compound & space group & method & remark & result \\
\hline
La2Cu4InSn3 & I4mm & ML-DFT-r2SCAN & - & interband ε2 at 5 eV 8.10 \\
Ni4Co3Ga2GdTb2 & P1 & ML-DFT-r2SCAN & - & energy of formation including the spin-orbit interaction -0.36 eV per atom \\
Au5Sn5Y2 & R32 & ML-DFT-r2SCAN & - & Debye temperature θD from the average phonon frequency 180 K \\
RhCuGa7Ho5La2 & I-4m2 & ML-DFT-r2SCAN & 4f moments left out & logarithmic volume derivative of the magnetic moment 1.12 \\